Machine-learning estimates for materials that may not exist (not simulated directly):

Calculations on amorphous Nb2O5-SiO2-HfO2-Sc2O3 (molar ratio 25.2:35.8:31.8:7.3) with ML-r²SCAN+rVV10 (remark: a learned potential made the glass) yield a ρ of 4.84 g cm⁻³.

Calculations on amorphous Y32Se32Sb22Te14 with ML-r²SCAN+rVV10 (remark: a learned potential made the glass) yield a formation energy of -1.11 eV per atom.

Calculations on Mg in Cu at 650 K with ML-r2SCAN yield a free energy of grain boundary segregation of -0.46 eV.

Calculations on the (011) surface plane of RuS4Ta (P-1, no. 2) with ML-r2SCAN yield a surface energy per unit area of 0.13 J/m^2.

With ML-r²SCAN+rVV10 with HSE06 band edges, we obtain for cubic ScAl3(110) deposited on cubic Si(100) (remark: this method failed a lab check) a φ_Bn of 0.49 eV.

Calculations on GaPd4Pt2 (I4/mmm, no. 139) with ML-r2SCAN yield a bulk resistivity at room temperature of 11.5 micro-ohm cm.

Calculations on In0.0625Al0.9375As/In0.4375Al0.5625As0.9375Sb0.0625 on GaAs(001) with ML-HSE06 with spin–orbit coupling (remark: this method failed a lab check) yield a band offset VBM(first layer) − VBM(second layer) of -0.48 eV.

With ML-HSE06, we obtain for Se-site N in Al2GeSe (I-42d, no. 122) (remark: further charges may be stable) a transition level ε(0/-) measured from the VBM of 0.03 eV.

Calculations on monolayer ZrNCl on Pd(110) with ML-r²SCAN+rVV10 with HSE06 band edges (remark: this method failed a lab check) yield a φ_Bn of 0.14 eV.

Calculations on TiPdGe on GaP(110) with ML-r2SCAN yield an interfacial energy σ of 0.77 J/m^2.

With ML-r²SCAN+rVV10, we obtain for O19Ru6Zr4 (R-3m, no. 166) an E_f of -2.13 eV per atom.

With ML-PBEsol, we obtain for Al5Ti3Zn4 (Pmmm, no. 47) a bulk modulus B_0 of 117 GPa.

Calculations on B2BaO6Si (R-3c, no. 167) with ML-r2SCAN yield a CBM effective mass of 0.81 m_e.

With ML-RPBE, we obtain for the (011) surface plane of B3NbTi (Cmcm, no. 63) a DFT (RPBE) adsorption energy for H* of -0.84 eV.

Calculations on Au2Pt6Si14TaY9 (I4/mmm, no. 139) with ML-r2SCAN yield an unscreened plasma frequency of 2.71 eV.

Calculations on amorphous ZrO2-TiO2-Ta2O5-SiO2 (molar ratio 40.7:38.4:16.3:4.7) with ML-r²SCAN+rVV10 (remark: a learned potential made the glass) yield an elastic modulus of 113 GPa.